# Values estimated by a neural network

We ran ML-r²SCAN on Sr3O(OH)4 in P-3m1 and found that its average linear thermal expansion coefficient at 300 K is 20.4 10⁻⁶/K.
We ran ML-r2SCAN+rVV10 on the Ru(11-20)/1L GeS junction and found that its unrelaxed W$_{sep}$ is 4.92 J/m².
We ran ML-r²SCAN on a dilute Zr solute in Hf in P63/mmc and found that its enthalpy of dissolution of the solute from its elemental form is 0.12 eV.
We ran an ML model of a calculation of effective masses (r2SCAN on HSE06+D3's structure, without spin-orbit coupling) on Rb$_{2}$Ga$_{3}$Sb$_{4}$Te$_{3}$Se$_{8}$ in #8 and found that its average hole effective mass is 1.28 m₀.
We ran ML-r2SCAN+U+rVV10 on TlGeF7 in Pnna and found that its heat of formation is -2.33 eV/atom.
When V$_{5}$Cr$_{4}$Ga in #123 is calculated with ML-r²SCAN, the heat of formation is -0.02 eV/atom.
When DyRe$_{4}$Al$_{8}$ in #63 is calculated with ML-HSE (remark: 4f levels left out), the predicted energy gap is 0.00 eV.
When CdZnTe$_{2}$(110) with a Hf$_{2}$Pd overlayer is calculated with ML-r2SCAN with HSE06 band edges (remark: this method failed a lab check), the barrier height Φ$_{Bn}$ is 0.35 eV.
When YbH$_{2}$P$_{2}$O$_{7}$ in #15 is calculated with ML-HSE, the predicted energy gap is 2.39 eV.
When amorphous S35Ge16Se49 is calculated with ML-r2SCAN+rVV10 (remark: a learned potential made the glass), the energy of formation from the elements is -0.08 eV/atom.
When Ba3Na3Al7P8 in R3 is calculated with ML-r²SCAN, the CBM effective mass is 0.77 m₀.
We ran ML-r²SCAN on HfO$_{2}$ covered by CrMn, with 7 O/nm² at the interface (remark: a learned potential made the glass) and found that its rigid work of separation is 2.86 J/m².
When the (10-2) surface of C$_{6}$H$_{15}$N$_{3}$O$_{9}$ in #4 (from the bulk band edges) is calculated with ML-r²SCAN, the IP is 6.50 eV.
We ran ML-r2SCAN with HSE06 band edges on F on O's site in Co5MgO6 in C2/m (in the growth that favours it most) (remark: further charges may be stable) and found that its ΔH$_{f}$ (E$_{F}$ = E$_{VBM}$ + E$_{g}$/2) is 1.05 eV.
When Ca$_{2}$Br$_{3}$F$_{13}$ in #2 is calculated with ML-PBE0, the high-frequency dielectric constant is 2.20.
When Mg$_{2}$InCuF$_{7}$ in #118 is calculated with ML-r²SCAN, the high-frequency dielectric constant ε$_{∞}$ (r2SCAN) is 2.98.